Surrogate-model predictions

According to ML-estimated DFT-HSE06, the C–vacancy complex (C_O–v_O) in ceria (CeO2) (remark: shallow levels aren't counted) has a (4+/6+) defect level above the top of the valence band of 2.03 eV. At the ML-predicted DFT-HSE06 level, the Ag–Ca complex (Ag_Zr–Ca_Zr) in baddeleyite (ZrO2) (remark: shallow levels aren't counted) shows a (3-/-) defect level above the top of the valence band of 1.62 eV. At the estimated DFT-HSE06 level, the Na–Si complex (Na_Hf–Si_Hf) in ferroelectric orthorhombic HfO2 (remark: shallow levels aren't counted) shows a (-/0) defect level above the top of the valence band of 1.03 eV. At the estimated DFT-HSE06 level, the Ga–Si complex (Ga_Si–Si_C) in zinc-blende SiC (remark: shallow levels aren't counted) shows a (-/0) defect level above the top of the valence band of 1.41 eV. According to estimated DFT-HSE06, I on O's site next to W on In's site in bixbyite In2O3 (space group Ia-3) (remark: shallow levels aren't counted) has a (4+/6+) defect level above the top of the valence band of 0.05 eV. At the ML-estimated DFT-HSE06 level, Mo on B's site next to Sc on B's site in h-BN (space group P63/mmc) (remark: shallow levels aren't counted) shows a (-/0) defect level above the top of the valence band of 4.4 eV. At the estimated DFT-HSE06 level, the Be–P complex (Be_Si–P_N) in beta-Si3N4 (remark: shallow levels aren't counted) shows a (+/2+) defect level above the top of the valence band of 1.42 eV. At the estimated DFT-HSE06 level, Hf on Al's site next to interstitial Cl in α-Al2O3 (space group R-3c) (remark: shallow levels aren't counted) shows a (-/0) defect level above the top of the valence band of 7.08 eV. At the ML-predicted DFT-HSE06 level, vanadium (V, which isn't a vacancy) on Si's site next to interstitial N in diamond cubic Si (space group Fd-3m) (remark: shallow levels aren't counted) shows a (0/+) defect level above the top of the valence band of 0.05 eV. According to ML-DFT-HSE06, the Fe–Mg complex (Fe_Zn–Mg_Zn) in ZnO (remark: shallow levels aren't counted) has a (0/+) defect level above the top of the valence band of 1.82 eV. According to surrogate DFT-HSE06, the Al–Cr complex (Al_C–Cr_i) in cubic diamond (C) (remark: shallow levels aren't counted) has a (-/0) defect level above the top of the valence band of 4.77 eV. According to ML-DFT-HSE06, the Be–Ge complex (Be_Ga–Ge_In) in ZnGaInO4 (space group P2/m) (ordered alloy structure) (remark: shallow levels aren't counted) has a (0/+) defect level above the top of the valence band of 0.51 eV. At the ML-estimated DFT-HSE06 level, the Mg–Y complex (Mg_Ga–Y_Ga) in GaN (remark: shallow levels aren't counted) shows a (-/0) defect level above the top of the valence band of 0.21 eV. At the ML-DFT-HSE06 level, Zn on Zr's site next to a vacancy of Zr in HfZrO4 (space group Pc) (an ordered alloy) (remark: shallow levels aren't counted) shows a (2-/-) defect level above the top of the valence band of 1.49 eV. According to ML-estimated DFT-HSE06, C on Sc's site next to Cl on O's site in cubic Sc2O3 (space group Ia-3) (remark: shallow levels aren't counted) has a (4-/2-) defect level above the top of the valence band of 4.92 eV. At the ML-predicted DFT-HSE06 level, the Se–Fe complex (Se_O–Fe_i) in β-Ga2O3 (space group C2/m) (remark: shallow levels aren't counted) shows a (0/+) defect level above the top of the valence band of 3.72 eV. At the surrogate DFT-HSE06 level, the As–Bi complex (As_Ge–Bi_Ge) in zinc-blende SiGe (space group F-43m) (ordered alloy structure) (remark: shallow levels aren't counted) shows a (+/2+) defect level above the top of the valence band of 0.93 eV.